Crystal; Method; Remark; Electron barrier [eV]
YIn/O-terminated diamond(100) Schottky contact; ML-r²SCAN with HSE06 band edges; this method failed a lab check; 4.18